amorphous Sb7Se85Te8
functional: ML-r2SCAN+rVV10
remark: a learned potential made the glass
energy of formation from the elements: 0.07 eV/atom

amorphous As36Sb28Se36
functional: ML-r2SCAN+rVV10
remark: a learned potential made the glass
energy of formation from the elements: -0.02 eV/atom

a-MoCoP (atomic ratio Mo:Co:P = 53:40:7)
functional: ML-r2SCAN meta-GGA
remark: a learned potential made the glass
energy of formation from the elements: 0.15 eV/atom

amorphous Ti42B34La24 oxide
functional: ML-r2SCAN+rVV10
remark: a learned potential made the glass
energy of formation from the elements: -3.22 eV/atom

non-crystalline AgTeSe (atomic ratio Ag:Te:Se = 39:46:15)
functional: ML-r2SCAN+rVV10
remark: a learned potential made the glass
energy of formation from the elements: 0.02 eV/atom

amorphous B52Ir40C8 at 3.087 g/cm³
functional: ML-r2SCAN+rVV10
remark: a learned potential made the glass
energy of formation from the elements: 0.12 eV/atom

non-crystalline SiNO (atomic ratio Si:N:O = 66:26:8, density 2.445 g/cm³)
functional: ML-r2SCAN+rVV10
remark: a learned potential made the glass
energy of formation from the elements: -0.65 eV/atom

non-crystalline B₁₇.₂Si₁₆.₅Al₂.₉O₆₃.₃
functional: ML-r2SCAN+rVV10
remark: a learned potential made the glass
energy of formation from the elements: -2.78 eV/atom

non-crystalline InGeAsSe (atomic ratio In:Ge:As:Se = 6:20:24:50)
functional: ML-r2SCAN+rVV10
remark: a learned potential made the glass
energy of formation from the elements: -0.15 eV/atom

non-crystalline Ta₁₈.₅Ti₇.₉Zr₃.₉O₆₉.₇
functional: ML-r2SCAN+rVV10
remark: a learned potential made the glass
energy of formation from the elements: -3.16 eV/atom

non-crystalline SeS (atomic ratio Se:S = 71:29)
functional: ML-r2SCAN+rVV10
remark: a learned potential made the glass
energy of formation from the elements: 0.10 eV/atom

non-crystalline Nb₂₆Al₃.₆O₇₀.₄
functional: ML-r2SCAN+rVV10
remark: a learned potential made the glass
energy of formation from the elements: -2.87 eV/atom